amorphous Te-Si-Se (27 at.% Si and 20 at.% Se, balance Te)
functional: ML-r2SCAN+D3
remark: a learned potential made the glass
formation energy: -0.08 eV/atom

amorphous titanium tantalum silicon oxide (Ta/(Ti+Ta+Si) = 0.18, Si/(Ti+Ta+Si) = 0.11)
functional: ML-r²SCAN
remark: a learned potential made the glass
formation energy: -2.80 eV/atom

amorphous Se48La36Ti16 oxide
functional: ML-r²SCAN
remark: a learned potential made the glass
formation energy: -2.47 eV/atom

amorphous As54La30Mg16 oxide
functional: ML-r²SCAN
remark: a learned potential made the glass
formation energy: -2.62 eV/atom

amorphous Si55La35Mg10 oxide
functional: ML-r²SCAN
remark: a learned potential made the glass
formation energy: -3.24 eV/atom

amorphous Se-As-Te-Sb (27 at.% As, 26 at.% Te and 16 at.% Sb, balance Se)
functional: ML-r2SCAN+D3
remark: a learned potential made the glass
formation energy: -0.01 eV/atom

amorphous silicon yttrium lanthanum oxide (Y/(Si+Y+La) = 0.34, La/(Si+Y+La) = 0.29)
functional: ML-r²SCAN
remark: a learned potential made the glass
formation energy: -3.47 eV/atom

amorphous Ge-Se-Sb-Te (31 at.% Se, 17 at.% Sb and 15 at.% Te, balance Ge)
functional: ML-r2SCAN+D3
remark: a learned potential made the glass
formation energy: -0.03 eV/atom

amorphous SiScON (24.4 at.% Si, 15 at.% Sc, 39.4 at.% O and 21.2 at.% N)
functional: ML-r²SCAN
remark: a learned potential made the glass
formation energy: -2.48 eV/atom

amorphous silicon yttrium lanthanum oxide (Y/(Si+Y+La) = 0.21, La/(Si+Y+La) = 0.14)
functional: ML-r²SCAN
remark: a learned potential made the glass
formation energy: -3.22 eV/atom

amorphous As47Si16Se37
functional: ML-r2SCAN+D3
remark: a learned potential made the glass
formation energy: -0.10 eV/atom

amorphous SiAlScON (21.5 at.% Si, 12.4 at.% Al, 2.6 at.% Sc, 59.7 at.% O and 3.8 at.% N)
functional: ML-r²SCAN
remark: a learned potential made the glass
formation energy: -2.89 eV/atom